Learned estimates of DFT results

We ran ML-r2SCAN+rVV10 on tetragonal Ag2MgSe4Ti (space group I-4, tetragonal) and found that its m_h* is 1.52 mₑ.
We ran ML-r2SCAN+rVV10 on monoclinic Cl6NaRb2Y (space group P21/c, monoclinic) and found that its m_h* is 9.8 mₑ.
We ran ML-r2SCAN on RbBa4Mn2BiO10 (space group Immm) and found that its m_h* is 1.21 mₑ.
We ran ML-r2SCAN+rVV10 on monoclinic C2HAg2FN2S2 (space group P21/c, monoclinic) and found that its m_h* is 2.47 mₑ.
We ran ML-r2SCAN on Y3InSe6 (space group Pnnm) and found that its m_h* is 0.88 mₑ.
We ran ML-r2SCAN on orthorhombic AuGeNbO5 (space group Pca21, orthorhombic) and found that its m_h* is 3.7 mₑ.
We ran ML-r2SCAN+rVV10 on triclinic Br16C10N2S4 (space group P-1, triclinic) and found that its m_h* is 4.9 mₑ.
We ran ML-r2SCAN+rVV10 on monoclinic Br2H6MgN2 (space group C2/m, monoclinic) and found that its m_h* is 1.94 mₑ.
We ran ML-r2SCAN+rVV10 on monoclinic Bi7IrO32P8 (space group C2/m, monoclinic) and found that its m_h* is 12.2 mₑ.
When NaHgAsS4 (space group I-4) is calculated with ML-r2SCAN+rVV10, the m_h* is 1.49 mₑ.
We ran ML-r2SCAN, averaged at 300 K, over all directions on trigonal Nd2O2Te (space group P-3m1, trigonal) and found that its average hole effective mass is 0.64 mₑ.
We ran ML-r2SCAN+rVV10, without spin-orbit coupling, averaged at 300 K, over all directions on monoclinic LiPu2Rb3S6 (space group C2/m, monoclinic) and found that its average hole effective mass is 3.6 mₑ.
We ran ML-r2SCAN on tetragonal BaO6SrTeZn (space group P4/nmm, tetragonal) and found that its m_h* is 1.57 mₑ.
We ran ML-r2SCAN+rVV10 on monoclinic CuP2S6Sn (space group C2, monoclinic) and found that its m_h* is 1.69 mₑ.
We ran ML-r2SCAN+U+rVV10 on monoclinic CrF8In2Ti (space group Pc, monoclinic) and found that its m_h* is 3.10 mₑ.
When triclinic Be4Cd15S20Tl (space group P1, triclinic) is calculated with ML-HSE06 with spin-orbit coupling where it matters, averaged at 300 K, over all directions, the HSE06 mean hole effective mass m_h* is 1.82 mₑ.
When trigonal CuGa2O4 (space group P-3m1, trigonal) is calculated with ML-r2SCAN+rVV10, the m_h* is 6.4 mₑ.
When orthorhombic B9NbO21Sb2 (space group I222, orthorhombic) is calculated with ML-r2SCAN, the m_h* is 8.5 mₑ.
When tetragonal H2LiRbSe2 (space group I4/m, tetragonal) is calculated with ML-r2SCAN, the m_h* is 1.48 mₑ.
When GeTeO4 (space group P21/m) is calculated with ML-r2SCAN+rVV10, the m_h* is 2.16 mₑ.
We ran ML-r2SCAN+rVV10 on monoclinic Bi3Ce3K2Te12Tl4 (space group C2, monoclinic) and found that its m_h* is 5.6 mₑ.
When triclinic C39H31NO4S (space group P1, triclinic) is calculated with ML-r2SCAN+rVV10, the m_h* is 13.9 mₑ.
We ran ML-r2SCAN+rVV10 on DyAl2PBr6 (space group P2/c) and found that its m_h* is 3.21 mₑ.
We ran ML-r2SCAN+rVV10 on Nd3N2SBr (space group Pnma) and found that its m_h* is 1.59 mₑ.